# A fitted model's guesses for possibly hypothetical materials (not simulated directly)

With ML-DFT (r2SCAN), we obtain for the Zr-Al compound ZrAl2 (space group #70) a solar absorptance of an opaque sample of 43.9 %.
With ML-r²SCAN+U, we obtain for barium vanadium molybdenum oxide (BaVMoO6) (space group #5) a band-gap shift per unit pressure of -10 meV/GPa.
With ML-DFT (r2SCAN), we obtain for Sr2Pd3O4Zn (space group P-4m2) an atomic volume of 14.4 A^3/atom.
Calculations on the Zr-Al-V-Fe compound Zr6Al25VFe3 (space group #47) with ML-DFT (r2SCAN) yield a ratio of bulk to shear moduli (K/G) of 1.28.
Calculations on Sr3Gd3Al3Ti2ReO18 (space group #2) with ML-hybrid DFT (HSE06) yield an energy by which FM order is favored over the best competing order of -17 meV per magnetic atom.
With ML-DFT (r2SCAN), we obtain for Zr4Zn8Ni3Ir (space group P-4) an imaginary dielectric function ε2 (interband only) at 3 eV of 15.6.
With ML-DFT (r2SCAN), we obtain for MgAgZnGa2 (space group Cmcm) a volumetric mass density of 6.35 g/cm3.
Calculations on SiGePt (space group #71) with ML-DFT (r2SCAN) yield a universal anisotropic index of 1.85.
With ML-DFT (r2SCAN), we obtain for the Ba-Mg-Zn-Ga compound BaMgZnGa2 (space group #147) a C_abs/V of a small sphere in water (700–1350 nm) of 5.88 μm²/μm³.
Calculations on the Sc-Au compound Sc2Au3 (space group #71) with ML-DFT (r2SCAN) yield an imaginary dielectric function ε2 (interband only) at 3 eV of 9.5.
Calculations on nickel scandium chloride (NiSc2Cl8) (space group #15) with ML-r²SCAN+U+rVV10 yield a Debye velocity of 2.13 km s⁻¹.
With ML-DFT (r2SCAN), we obtain for In3Pd (space group Pnma) a resistivity–mean free path product (ρλ) of 15.6 ×10⁻¹⁶ Ω m².